crystal & symmetry & system & theory & remark & result \\
\hline
monoclinic LaMgAlZn$_{19}$Ag$_{3}$ & P2 & - & ML-r²SCAN & - & bulk modulus 89 GPa \\
rhombohedral BaTi$_{4}$Te$_{8}$ & R$\bar{3}$m & - & ML-r²SCAN+rVV10 & - & bulk modulus 27.9 GPa \\
Pd$_{2}$Si(10$\bar{1}$0) (P$\bar{6}$2m)/Ca$_{2}$Ge(100) (Pnma) contact & - & - & ML-r²SCAN+rVV10 with HSE06 band edges & this method failed a lab check & electron barrier 0.53 eV \\
triclinic RuMo$_{2}$Se$_{4}$ & P$\bar{1}$ & Br$_{Se}$ & ML-r²SCAN with HSE06 band edges & further charges may be stable & transition level above valence band (+1/0) 0.87 eV \\
Dy$_{2}$O$_{3}$(110) (Ia$\bar{3}$) covered by Mo$_{3}$Te$_{4}$(10$\bar{1}$1) (R$\bar{3}$) & - & - & ML-r²SCAN+rVV10 & this method failed a lab check & work of separation 0.70 J/m² \\
amorphous Bi$_{2}$O$_{3}$-BaO (47.3 mol% BaO, balance Bi$_{2}$O$_{3}$) & - & - & ML-r²SCAN+rVV10 & a learned potential made the glass & density 7.13 g/cm³ \\
monoclinic YTaTlBO$_{6}$ (010) surface & C2/c & - & ML-r²SCAN & - & ionization potential 6.13 eV \\
cubic Zr$_{2}$ReIn & Fm$\bar{3}$m & - & ML-r²SCAN & - & estimated band gap 0.00 eV \\
AgLaCr4Se8 & F-43m & - & ML-r²SCAN & - & hole mass 2.13 m_e \\
amorphous Ge14Sn13Se73 & - & - & ML-r²SCAN+rVV10 & a learned potential made the glass & Young's modulus 15.9 GPa \\
amorphous In57Ge22Zn21 oxide & - & - & ML-r²SCAN+rVV10 & a learned potential made the glass & density 6.14 g/cm³ \\
triclinic In$_{2}$AgAuO$_{4}$ & P1 & - & ML-r²SCAN & - & mean electron mass 0.46 electron masses \\
Cs2IrCl2F4 & I4/mmm & - & ML-HSE06 & - & estimated band gap 1.94 eV \\
tetragonal Nd$_{4}$Si$_{2}$O$_{7}$Te$_{2}$S (110) surface & I4$_{1}$/amd & - & ML-r²SCAN & - & surface energy 0.82 J/m² \\
orthorhombic Dy$_{2}$ZnO$_{4}$ (111) surface & Cmce & - & ML-r²SCAN+rVV10 & - & surface energy 1.33 J/m² \\
RaInF5 & C2/c & F vacancy & ML-HSE06 & further charges may be stable & transition level above valence band (0/-1) 5.66 eV \\
RbSb3S6 & C2 & (30-1) surface & ML-r²SCAN+rVV10 & - & ionization potential 5.21 eV \\
Fe in Au at 800 K & - & - & ML-r²SCAN & - & free energy of segregation to grain boundaries -0.10 eV \\
tetragonal Pd$_{25}$Mo$_{3}$SrIn & P4mm & - & ML-r²SCAN & - & energy of formation -0.19 eV per atom \\
Li$_{2}$O(111) (Fm$\bar{3}$m) covered by Ag$_{3}$AsSe$_{3}$(11$\bar{2}$0) (R3c), coincidence cell 2 & - & - & ML-r²SCAN+rVV10 & this method failed a lab check & work of separation 0.46 J/m² \\
orthorhombic NbSi & Cmcm & - & ML-r²SCAN & - & energy of formation -0.55 eV per atom \\
triclinic AgTlCr$_{4}$S$_{8}$ & P$\bar{1}$ & - & ML-r²SCAN+U & without LO-TO splitting & top optical phonon 374 cm⁻¹ \\
amorphous Co81Na10Mg9 oxide & - & - & ML-r²SCAN with HSE06's shift & a learned potential made the glass; this method failed a lab check & estimated Tauc gap 3.64 eV \\
hexagonal titanium (Ti) & P6$_{3}$/mmc & isolated Nb impurity & ML-r²SCAN & - & heat of solution from its element 0.39 eV \\